Machine-learning estimates, not calculations

- wurtzite OZn (#186), nearest-neighbor Hf$_{\mathrm{Zn}}$–Hf$_{\mathrm{Zn}}$ pair: surrogate DFT-HSE06 binding energy (positive if they attract) (Fermi level at the valence band's top) -1.64 eV
- cubic CdTe, nearest-neighbor Si$_{\mathrm{Cd}}$–Be$_{\mathrm{i}}$ pair: ML-predicted DFT-HSE06 (remark: shallow levels aren't counted) transition level above valence band (+2/+1) 1.45 eV
- wurtzite AlN (#186), nearest-neighbor Re$_{\mathrm{Al}}$–N$_{\mathrm{i}}$ pair: ML-predicted DFT-HSE06 (remark: shallow levels aren't counted) transition level below conduction band (+1/0) 2.85 eV
- corundum (Al$_{2}$O$_{3}$), nearest-neighbor As$_{\mathrm{O}}$–Ga$_{\mathrm{Al}}$ pair: surrogate DFT-HSE06 (remark: shallow levels aren't counted) transition level above valence band (+1/0) 2.62 eV